Within ML-r2SCAN+rVV10, C14H14F6N2O6S2 in P-1, #2 is found to have an estimated band gap of 3.52 eV. the (0 0 1) Ba2Pb(VO4)2 surface in C2/m, #12 (from the bulk band edges) was studied in ML-r²SCAN, where its ionization energy equals 5.80 eV. Within ML-r2SCAN+rVV10, a bilayer of ZnBr2 (remark: this method failed a lab check) is found to have a work of separation of 0.189 J/m². Within ML-r²SCAN, C9H6O8Pb2 in P-1, #2 is found to have an electronic permittivity by r2SCAN of 3.40. Within ML-PBEsol, the (0001) Ta3W6C2N4 surface in P-3c1, #165 is found to have a surface energy of 1.98 J/m². Within ML-r2SCAN+rVV10 with HSE06 band edges, a RbLaS2 (0001)/PdS2 (001) stack is found to have a valence offset (film less substrate) of 0.37 eV. amorphous Hf70W30 oxide was studied in ML-r2SCAN with HSE06's shift (remark: a learned potential made the glass; this method failed a lab check), where its estimated Tauc gap equals 4.15 eV. Within ML-r2SCAN+rVV10 with HSE06 band edges, an interstitial copper atom in PNF2 in Cmc2_1, #36 (in the growth regime where the defect forms most readily) (remark: further charges may be stable) is found to have a formation energy with Fermi level in mid gap of 3.05 eV. Within ML-r²SCAN, ZrAg2Ge in I-4m2 is found to have a shear modulus of 36.5 GPa. a Na2S5 (011)/NaF (100) stack was studied in ML-r2SCAN+rVV10 with HSE06 band edges, where its valence offset (film less substrate) equals 3.54 eV. C2221 Y3TaO7(110) on Pm-3m RbAu(110) was studied in ML-r2SCAN+rVV10 (remark: this method failed a lab check), where its work of separation equals 0.87 J/m². Within ML-r2SCAN+rVV10 with HSE06 band edges, single-layer PtS2 supported on Ag (110) (remark: this method failed a lab check) is found to have an electron barrier of 0.77 eV. Within ML-r2SCAN+rVV10, single-layer PtS2 supported on Mg (0001) is found to have a unrelaxed work of separation of 2.00 J/m². Within ML-HSE06, BaIn3SbTe2Se2 in P3m1 is found to have an estimated band gap of 1.02 eV. A pair of Al_Cu and Cu_Al antisite defects in ThCu4Al8 in I4/mmm, #139 (charge: 0) was studied in ML-r²SCAN, where its energy to exchange two nearby atoms equals 0.38 eV. NiMnSb (110) grown on CaSe (100) was studied in ML-r2SCAN+rVV10 (remark: this method failed a lab check), where its work of separation equals 0.73 J/m².